Estimated by a model fitted to DFT

Calculations on interstitial Ta diffusion in SiC (P63mc) (4H, charge +2) with ML-estimated r2SCAN yield a migration enthalpy of 2.18 eV.

With ML-HSE06, we obtain for the W_Al-Zn_Al pair in wurtzite AlN (remark: shallow levels aren't counted) a E(-1/-2) − E_VBM of 5.42 eV.

Calculations on C on the Ga sublattice directly beside Cl on the O sublattice in monoclinic Ga2O3 with estimated HSE06 (remark: shallow levels aren't counted) yield a transition level above valence band (+2/0) of 3.89 eV.

With surrogate HSE06, we obtain for I on O's site next to Lu on Si's site in alpha-quartz SiO2 (P3221) a binding energy for I_O(+1) + Lu_Si(+1) → I_O–Lu_Si(+2) of 3.03 eV.

Calculations on the Ga_i-Li_i pair in hexagonal GaN with surrogate HSE06 (remark: shallow levels aren't counted) yield a transition level for +4/+2 relative to the VBM of 1.54 eV.

With ML-estimated HSE06, we obtain for a single La atom replacing Ge immediately neighbouring the F_i defect in alpha-quartz GeO2 (P3121) a binding energy evaluated at the conduction band's bottom of 0.15 eV.

With ML-estimated HSE06, we obtain for H at an interstitial site and Be substituting for Zr on neighbouring sites in HfZrO4 (Pc) (an ordered alloy) (remark: shallow levels aren't counted) a charge transition level (+1/-1) below the conduction band minimum of 4.45 eV.

With ML-estimated HSE06, we obtain for a nearest-neighbor pair of Fe replacing an Al atom and a C atom occupying an Al site in alpha-Al2O3 (R-3c) a fixed-charge binding energy (q = -4) of 0.53 eV.

With estimated HSE06, we obtain for a nearest-neighbor pair of a Hf interstitial and W substituting for Hf in monoclinic HfO2 (P21/c) (remark: shallow levels aren't counted) a ε(+5/+4) referenced to the valence band edge of 2.32 eV.

Calculations on a nearest-neighbor pair of Ti on the Mo site and a Nb atom occupying a Mo site in bulk 2H-MoS2 with surrogate HSE06 yield a complex binding energy for total charge -2 of -0.49 eV.

Calculations on a N atom at an interstitial site beside a F interstitial in cuprite (Cu2O) with surrogate HSE06 yield a binding energy in the neutral charge state of 1.65 eV.

Calculations on a vacancy on the Si sublattice as a nearest neighbour of the Cl_N substitutional defect in Si2N2O (Cmc21) with estimated HSE06 (remark: shallow levels aren't counted) yield a E(+1/0) − E_VBM of 2.3 eV.